ML-PBEsol predicts that Fr<sub>2</sub>TaTe<sub>3</sub>O<sub>12</sub> (R-3m, No. 166) has an estimated band gap of 0.00 eV. ML-r2SCAN predicts that EuAg<sub>15</sub>SrAl<sub>7</sub>B<sub>8</sub>O<sub>32</sub> (P1, No. 1) has an estimated band gap of 0.00 eV. ML-r2SCAN gives Ir<sub>5</sub>NiIn<sub>2</sub> (C2/m, No. 12) an estimated band gap of 0.00 eV. ML-r2SCAN+rVV10 predicts that Ga<sub>2</sub>CrO<sub>3</sub> (C2/m, No. 12) has an estimated band gap of 0.00 eV.